Predictions of a model fitted to DFT for materials that may not exist

InAlAs<sub>2</sub>–amorphous Hf<sub>0.8</sub>Si<sub>0.2</sub>O<sub>1.71</sub>N<sub>0.19</sub> interface; ML-r²SCAN with hybrid band edges (remark: a learned potential made the glass; this method failed a lab check); conduction-edge offset (barrier for electrons) 1.88 eV
Sr<sub>7</sub>Ca<sub>17</sub>Sb<sub>2</sub>As<sub>14</sub> (No. 44), (010) facet, from the bulk band edges; ML-HSE06; ionization energy 3.48 eV
W(110) coating on SnO<sub>2</sub>(101); ML-r²SCAN+rVV10 (remark: this method failed a lab check); interfacial cleavage energy 3.67 J/m^2
CaCdMg2S4 (I-42m); ML-r²SCAN; r2SCAN electronic dielectric constant 4.09